Output of a DFT surrogate for real and hypothetical materials (not calculations)

When the P–In antisite pair in InP2 in P21/c (charge: 0) is calculated with ML-DFT (r2SCAN), the formation energy of a close antisite pair is 2.06 eV.

We ran ML-hybrid DFT (HSE06) on a Sn-on-Sb substitution in Sr2MgBiSb in Cmc21 (remark: further charges may be stable) and found that its (0/-1) defect level above the top of the valence band is 0.33 eV.